amorphous Ge5Sb26Se69 (at.%) | ML-r2SCAN with HSE06's shift (remark: a learned potential made the glass; this method failed a lab check) | estimated Tauc bandgap Eg 1.33 eV
C7H12N12O4S in P-1, absolute temperature 300 K | ML-r²SCAN | κ_lat without phonon-isotope scattering 1.67 W/(m K)
VTiZnLiN4 in Pc | ML-r2SCANh | estimated bandgap 2.75 eV
crystalline ReTa gate electrode on a-HfO2 | ML-r²SCAN (remark: a learned potential made the glass; this method failed a lab check) | effective metal work function 3.95 eV
Al2Fe3Y in P6/mmm, (11-21)-oriented surface | ML-RPBE | carbon adsorption energy calculated with the RPBE functional 1.39 eV
PtSe2 monolayer supported on VTe2 | ML-r2SCAN+rVV10 with HSE06 band edges (remark: this method failed a lab check) | electron barrier height 0.81 eV
Hf2MgNi2B12Pt in Cm | ML-r²SCAN | bulk resistivity at room temperature 41.5 micro-ohm cm
Pt2CuTl2Ca9O17 in C2/m | ML-r2SCANh | ΔHf -2.22 eV per atom
Fe5Bi3O12 in Ia-3d | ML-r2SCAN+U | K0 136 GPa
Zr2ThN4 in Pnma, copper-on-zirconium substitution (CuZr) | ML-r2SCAN with HSE06 band edges (remark: further charges may be stable) | E(+1/0) - E_VBM 0.33 eV
Rh4Ho4Cu6YLaO24 in P23 | ML-r²SCAN | shear modulus G 80 GPa
InGaAs (In fraction 0.3125)/InP heterostructure, coherently strained to (001)-oriented In0.375Al0.625As | ML-HSE06 with spin–orbit coupling (remark: this method failed a lab check) | conduction band lineup (InP measured from In0.3125Ga0.6875As) 0.25 eV
amorphous TeO2–Al2O3–ZnO (86.5 mol% TeO2, 8.1 mol% Al2O3, 5.4 mol% ZnO) | ML-r2SCAN+rVV10 (remark: a learned potential made the glass) | ΔEf -1.37 eV per atom
stack of two TeC2N2S2 monolayers | ML-r2SCAN+rVV10 (remark: this method failed a lab check) | work of separation W_sep 0.231 J/m^2
InMg2AsTe2 in P3m1 | ML-G0W0 with spin-orbit coupling | estimated bandgap 1.74 eV
TiS3 monolayer supported on Nb(110) | ML-r2SCAN+rVV10 | energy per unit area to separate the interface into unrelaxed slabs 6.30 J/m^2
Mg5Zn5Se8S2 in Cmmm, (130) surface | ML-r²SCAN | ionisation energy 5.67 eV
Co5Nb3B2 in P4/mbm, (100)-oriented surface | ML-r²SCAN | E_surf 2.98 J/m^2
NiAl(110)/La2SiO5(100) stack | ML-r2SCAN+rVV10 (remark: this method failed a lab check) | W_sep 1.10 J/m^2
CaP2F12 in Pbca | ML-r2SCAN+rVV10 | valence-band hole effective mass 25.4 mₑ
K2RbIr3Se3S3 in Ima2 | ML-r²SCAN | clamped-ion permittivity ε∞ computed with the r2SCAN functional 7.50
SnIn2ZnP4 in I-42m, zirconium-on-indium substitution (ZrIn) | ML-r2SCAN with HSE06 band edges (remark: further charges may be stable) | E(+1/0) - E_VBM 1.18 eV
R-3c AlF3(10-14) on I4/mmm Sr4As2O(001) | ML-r2SCAN+rVV10 (remark: this method failed a lab check) | W_sep 0.99 J/m^2
ZrThO4 in I4_1/a, (213)-oriented surface | ML-r²SCAN | ionisation energy 6.47 eV
Sc4Si2N in Pbam | ML-r²SCAN | bulk resistivity at room temperature 90 micro-ohm cm
amorphous Si38Sb62 (at.%) | ML-r2SCAN+rVV10 (remark: a learned potential made the glass) | mass density 5.10 g/cc
CuAg3Pt4 in I4/mmm | ML-HSE06 | estimated bandgap 0.00 eV
Be5Ca4Ba15O24 in P2_1, (10-2)-oriented surface, from the bulk band edges | ML-r²SCAN | ionisation energy 3.29 eV
CdS/In0.6875Al0.3125As0.625P0.375 on InP(110) | ML-HSE06 with spin–orbit coupling (remark: this method failed a lab check) | conduction band lineup (In0.6875Al0.3125As0.625P0.375 measured from CdS) 0.40 eV
Al(100) on a SiO2(110) [I-42d] substrate | ML-r2SCAN+rVV10 (remark: this method failed a lab check) | W_sep 1.44 J/m^2
U4SiB4S in P-6m2 | ML-r²SCAN | K0 123 GPa
amorphous Ge4As20Sb16S60 (at.%) | ML-r2SCAN+D3 (remark: a learned potential made the glass) | estimated electronic gap not counting tail states 2.02 eV